# Surrogate-model predictions for real and hypothetical materials

monoclinic BiCuO<sub>2</sub> (C2/c, #15) by ML-r²SCAN+U (remark: without LO-TO splitting) -> top zone-centre optical mode 650 1/cm
Al2Ge (P63/mmc) by ML-DFT-r2SCAN -> Drude plasma frequency 9.40 eV